crystal; space group; system; method; remark; result
interface of MgTe with CdSeTe (43.75% Te) on a (110) CdTe substrate; -; -; ML-HSE06 with spin–orbit coupling; this method failed a lab check; ΔE_v (MgTe relative to CdSe0.5625Te0.4375) -0.4 eV
cubic KCl(100)/monoclinic MgWO4(11-1) stack; -; -; ML-r²SCAN+rVV10; this method failed a lab check; W_sep 0.4 J/m2
Rb2Y2PbI5Cl5; Pm, No. 6; -; ML-r²SCAN+rVV10; -; average electron effective mass 1.8 m_e
interface of GaSb with ZnMgTe (68.75% Zn) on a (001) InAs substrate; -; -; ML-HSE06 with spin–orbit coupling; this method failed a lab check; ΔE_v (GaSb relative to Zn0.6875Mg0.3125Te) 1.0 eV
a-N-Si-Ti-H (32 at.% Si, 10 at.% Ti and 6 at.% H, balance N, 3.367 g/cm3); -; -; ML-r²SCAN+rVV10; a learned potential made the glass; formation energy E_f -1.0 eV atom⁻¹
Be8Hg4Se3S9; P-4, No. 81; -; ML-r²SCAN; -; B_0 77 GPa
Cs2CdH4; P2/m, No. 10; -; ML-r²SCAN; -; hole effective mass m_p* 1.4 m_e
La2InRhO6; P21/c, No. 14; (101) face; ML-r²SCAN; -; E_vac − E_VBM 3.9 eV
amorphous aluminum silicon lanthanum oxide (Al0.51Si0.36La0.13O1.68); -; -; ML-HSE06; a learned potential made the glass; estimated energy gap including band tails 5.5 eV
Tb2ZnAs2Pd; Pnma; (102) surface; ML-r²SCAN; -; γ_surf 1.1 J/m2
AgBeCl4; C2/c, No. 15; -; ML-r²SCAN+U+rVV10; -; average electron effective mass 7 m_e
ZnInGaTe4; Fmm2, No. 42; -; ML-r²SCAN; -; B_0 31 GPa